According to ML-r2SCAN, ScCu in contact with 4H-SiC(0001) has an interfacial energy σ of 1.00 J/m2.
According to ML-r2SCAN, HfPd3 in contact with InAlAs2(001) has an interfacial energy σ of 1.11 J/m2.